ML estimates.

We ran ML-r2SCAN with HSE06's shift on (TiO2)0.655(Bi2O3)0.123(SiO2)0.175(Nb2O5)0.047 glass (remark: a learned potential made the glass; this method failed a lab check) and found that its predicted Tauc-plot optical bandgap is 3.92 eV.

We ran ML-r2SCAN on monoclinic S2Sn3GeP4 (C2/m) and found that its ΔHf is -0.13 eV/atom.

We ran ML-r2SCAN with HSE06 band edges on Ta-site vanadium in orthorhombic SrBi2Ta2O9 (Cmc21) (under the most favorable growth conditions for the defect) (remark: further charges may be stable) and found that its defect formation energy at mid-gap is 0.92 eV.

We ran ML-HSE06 on orthorhombic CaSn2O5 (Pbam) and found that its predicted E_gap is 3.78 eV.

When the InxAl1−xAs (x = 0.4375)/ZnSe heterojunction (substrate: GaAs(001)) is calculated with ML-HSE06 + spin-orbit coupling (remark: this method failed a lab check), the conduction-band offset (second layer minus the first layer) is -0.13 eV.

When the In0.4375Ga0.5625As0.875P0.125/InxGa1−xAs (x = 0.25) heterojunction (substrate: InP(001)) is calculated with ML-HSE06 + spin-orbit coupling (remark: this method failed a lab check), the conduction-band offset (second layer minus the first layer) is -0.02 eV.

When Al/Sn site exchange in orthorhombic SnAl12 (Pmc21) (charge: 0) is calculated with ML-r2SCAN, the antisite pair formation energy (nearby sites) is 0.15 eV.

We ran ML-r2SCAN on triclinic Th3ZrO8 (P1) and found that its static dielectric constant ε0 is 23.7.

We ran ML-r2SCAN+rVV10 with HSE06 band edges on a Co(0001) contact to 1L WSi2N4 (remark: this method failed a lab check) and found that its Ec − EF at the interface is 1.01 eV.

When the (321) surface plane of cubic La3Pd3As4 (I-43d) is calculated with ML-r2SCAN, the specific surface energy is 0.93 J/m2.

We ran ML-r2SCAN on amorphous Si57Mg43 oxynitride with 40% N (remark: a learned potential made the glass) and found that its formation energy is -2.14 eV/atom.

When the C_P defect in trigonal BaMg2P2 (P-3m1) (under the most favorable growth conditions for the defect) is calculated with ML-r2SCAN+rVV10 with HSE06 band edges (remark: further charges may be stable), the defect formation energy at mid-gap is 2.41 eV.

We ran ML-r2SCAN on rhombohedral SrSnB2Se6 (R-3) and found that its effective mass of electrons is 0.52 m₀.

When triclinic Ta2Cr3O14 (P1) is calculated with ML-r2SCAN, the predicted E_gap is 2.18 eV.

We ran ML-r2SCAN on monoclinic Ba3LaAl2O8 (P2/c) and found that its effective mass of electrons is 5.2 m₀.

When amorphous Si53Ni47 oxynitride with 48% N is calculated with ML-r2SCAN+rVV10 (remark: a learned potential made the glass), the formation energy is -1.58 eV/atom.

We ran ML-r2SCAN on Sr5Si2N6 (C2/c) and found that its effective mass of electrons is 0.40 m₀.

We ran ML-r2SCAN on the (010) surface of CaCu2SiSeS3 (Cm) and found that its specific surface energy is 0.56 J/m2.

When the At_i defect in tetragonal AgIn3As2Te2 (P-4m2) is calculated with an ML model of the study of a defect (r2SCAN+rVV10, against HSE06's band edges) (remark: further charges may be stable), the defect formation energy at mid-gap under the most favorable growth conditions is 2.53 eV.

We ran ML-r2SCAN on the (10-10) surface of Mo2GaN (P63/mmc) and found that its workfunction is 4.19 eV.

When the (103) surface of ZnP2N4 (I-42d) is calculated with ML-r2SCAN, the specific surface energy is 2.33 J/m2.

When crystalline Mo3Ta on an a-HfO2 substrate is calculated with ML-r2SCAN (remark: a learned potential made the glass), the unrelaxed W_sep is 2.77 J/m2.

When orthorhombic Sr3AlAs3 (Cmce) is calculated with ML-r2SCAN+rVV10 (remark: without LO-TO splitting), the maximum zone-center phonon frequency (no LO-TO splitting) is 362 cm-1.

We ran ML-r2SCAN+rVV10 on the (110) surface of K2Te3 (Cmc21) and found that its E_vac − E_VBM is 4.33 eV.